tellurium dioxide (TeO2) [No. 130], neutral tellurium vacancy, under tellurium-rich conditions
functional: ML-r²SCAN+U
ΔEf: 5.95 eV

BaSc2Ga5O11 [No. 7], neutral oxygen vacancy, under oxygen-rich conditions
functional: ML-r²SCAN
ΔEf: 3.65 eV

In7GaSb8 [No. 216], neutral antimony vacancy, under antimony-rich conditions
functional: ML-r²SCAN+rVV10
ΔEf: 2.44 eV

cubic double perovskite Ba2ZnUO6, neutral barium vacancy, under barium-rich conditions
functional: ML-r²SCAN
ΔEf: 8.92 eV